Neural-network predictions for real and hypothetical materials (not simulated directly)

According to ML-r²SCAN+rVV10 shifted to the HSE06 gap, C17H15ClO (P-1) has a birefringence at long wavelengths of 0.38.